Estimated by a model fitted to DFT

- diamond cubic Si in Fd-3m, Bi on Si's site next to interstitial Cu: estimated HSE06 E_b (Bi_Si[0] + Cu_i[0] → (Bi_Si–Cu_i)[0], energy released on pairing) 0.31 eV
- InGaZnO4 in P2/m, no. 10, Sc–Hf defect pair (Sc_Ga–Hf_In), ordered alloy: ML-HSE06 E_b (neutral defects, energy released on pairing) 0.12 eV
- bixbyite In2O3, Hf–As defect pair (Hf_In–As_In): ML-estimated HSE06 E_b (neutral defects, energy released on pairing) 0.25 eV
- CaF2 in Fm-3m, Cl on F's site next to Y on Ca's site: estimated HSE06 E_b (neutral defects, energy released on pairing) 0.41 eV
- AlN, Zr–Ba defect pair (Zr_Al–Ba_Al): surrogate HSE06 E_b (Ba_Al[+] + Zr_Al[+] → (Ba_Al–Zr_Al)[2+], energy released on pairing) 0 eV
- alpha-Al2O3, K–Co defect pair (K_i–Co_i): ML-estimated HSE06 E_b (Co_i[0] + K_i[+] → (Co_i–K_i)[+], energy released on pairing) 0.34 eV
- 4H-SiC, O–Ga defect pair (O_Si–Ga_Si): surrogate HSE06 E_b (Ga_Si[-] + O_Si[0] → (Ga_Si–O_Si)[-], energy released on pairing) 0.29 eV
- monoclinic HfO2 in P21/c, Li on Hf's site next to Se on O's site: ML-predicted HSE06 E_b (Li_Hf[3-] + Se_O[0] → (Li_Hf–Se_O)[3-], energy released on pairing) 1.13 eV
- GaN, Na–Be defect pair (Na_i–Be_Ga): ML-HSE06 E_b (E_F = E_v + E_g/2, energy released on pairing) 0.85 eV
- CuAu-I ordered InGaAs2 in P-4m2, interstitial H next to interstitial vanadium (V, which isn't a vacancy), an ordered alloy: ML-estimated HSE06 E_b (H_i[+] + vanadium_i[+] + 2 e⁻ → (H_i–vanadium_i)[0], energy released on pairing) 0.38 eV
- h-BN in P63/mmc, Ge on B's site next to interstitial H: estimated HSE06 E_b (p-type limit, E_F = E_v, energy released on pairing) -0.7 eV
- monoclinic ZrO2 in P21/c, Cu on Zr's site next to Mg on Zr's site: ML-HSE06 E_b (Cu_Zr[2-] + Mg_Zr[2-] → (Cu_Zr–Mg_Zr)[4-], energy released on pairing) -0.29 eV
- HfZrO4 in Pc, no. 7, Na–W defect pair (Na_i–W_Hf), ordered alloy: ML-HSE06 E_b (neutral defects, energy released on pairing) 1.02 eV
- C in Fd-3m, no. 227, Na–Re defect pair (Na_i–Re_C): surrogate HSE06 E_b (Re_C[2+] + Na_i[+] → (Re_C–Na_i)[3+], energy released on pairing) -1.13 eV
- bixbyite Sc2O3, Be–As defect pair (Be_Sc–As_Sc): ML-predicted HSE06 E_b (As_Sc[2-] + Be_Sc[-] → (As_Sc–Be_Sc)[3-], energy released on pairing) 0.15 eV
- rutile SnO2 in P42/mnm, C on Sn's site next to Ca on Sn's site: estimated HSE06 E_b (C_Sn[0] + Ca_Sn[2-] → (C_Sn–Ca_Sn)[2-], energy released on pairing) 0.88 eV
- β-Ga2O3, Fe–Mg defect pair (Fe_i–Mg_Ga): ML-predicted HSE06 E_b (Mg_Ga[-] + Fe_i[+] → (Mg_Ga–Fe_i)[0], energy released on pairing) 0.6 eV
- GaP, N–Ag defect pair (N_P–Ag_Ga): surrogate HSE06 E_b (Ag_Ga[2-] + N_P[0] → (Ag_Ga–N_P)[2-], energy released on pairing) 0.49 eV
- 2H-WS2 in P63/mmc, F on S's site next to S on W's site: ML-HSE06 E_b (F_S[0] + S_W[0] → (F_S–S_W)[0], energy released on pairing) 1.05 eV
- α-SnO in P4/nmm, Re on Sn's site next to a vacancy of O: ML-HSE06 E_b (Re_Sn[+] + Va_O[0] → (Re_Sn–Va_O)[+], energy released on pairing) 0.3 eV
- zinc-blende SiGe in F-43m, Cr on Si's site next to interstitial C, an ordered alloy: surrogate HSE06 E_b (Cr_Si[-] + C_i[-] → (Cr_Si–C_i)[2-], energy released on pairing) 0.88 eV
- sinoite (Si2N2O), vacancy–Cl defect pair (Va_O–Cl_O): ML-estimated HSE06 E_b (neutral defects, energy released on pairing) 0.52 eV
- tetragonal SrTiO3, Mn–In defect pair (Mn_Ti–In_Sr): ML-HSE06 E_b (neutral defects, energy released on pairing) 1.81 eV
- anatase (TiO2), Y–S defect pair (Y_Ti–S_O): ML-HSE06 E_b (Fermi level at the host's own trapped hole's level, energy released on pairing) 0.06 eV